Estimates, from a fitted model

# ML-estimated average volume per atom [Å³]
Mo$_{9}$S$_{11}$ (P6$_{3}$/m) is 20
Cl$_{5}$GaH$_{4}$LiO$_{2}$ is 17.2
HoHMoO$_{5}$ is 12.2
CoBr$_{2}$O$_{6}$ is 14.7
KNaN2O6 is 14.1
PdSe$_{2}$F$_{6}$ (C2/c) is 16.1
Sm$_{12}$CuP$_{4}$S$_{12}$Cl is 23
Eu$_{4}$Ge$_{2}$Se$_{3}$O$_{7}$ is 16.4
Ca$_{3}$AsP is 27
Li$_{3}$Ta$_{5}$W$_{7}$O$_{35}$ is 12.9
MnCrIO6 is 12.8
VGa$_{3}$ is 15.1
Ba2LaNbCu2O8 is 13.6
Cs2W3O10 is 16.4
Ta3Co7 is 12.6
H$_{4}$Ir$_{2}$Cl$_{10}$O is 20
CaZn(TiO3)2 is 10.9
Rb2Ga2O3 is 18.4
Ba$_{10}$Zn$_{2}$Sb$_{9}$ is 38
Sr$_{3}$MgTi$_{2}$O$_{8}$ is 12.4
In$_{2}$Cu$_{2}$GeO$_{7}$ is 11.5
CaSc$_{2}$(SeO$_{3}$)$_{4}$ is 15.2
Mn$_{0.7}$Co$_{0.3}$PS$_{3}$ is 20
DyClAu is 23
Cs$_{3}$InCl$_{6}$ is 35
NaC2O2N2H4Cl is 11.5
V2Cd3Bi4O14 is 14.9
Zr$_{3}$Mo is 21
Zr$_{2}$Fe$_{4}$Si$_{5}$ is 13.5
CoCs$_{5}$IrClO$_{5}$ (Pnma) is 26
Rb$_{2}$NiSe$_{2}$O$_{12}$H$_{8}$ is 12.4
Mo$_{0.9}$V$_{0.1}$Pr$_{2}$ is 27